Estimates, from a fitted model

For each compound: ML-estimated energy gap [electronvolts]; ML-estimated volume per atom [Å^3]
Cmcm SrAgBiTe₃: 0.59 32
Sc₃FeSb₃O₁₃: 2.93 11.6
ErCl2.97F0.03: 6.33 30
Cu₁.₄₄Ag₀.₅₆ZnSnSe₄: 0.98 24
Fe₀.₁Os₀.₉S₂: 1.73 15.1
I4₁/amd Nd₀.₉₄Lu₀.₀₆VO₄: 3.64 14.3
Cs2KSb: 1.17 44
BaHo₁.₉₅Er₀.₀₅PdO₅: 2.44 13.8